Values estimated by a neural network for known or invented materials.

1. Hf₃Rh₂Ru₃ [#189]: ML-r2SCAN meta-GGA reflectance dip wavelength 454 nm